compound, space group, system, method, ionization energy [eV]
Ba3Ca4O7, Immm, "(001) surface, from the bulk band edges", ML-hybrid DFT (HSE06), 3.7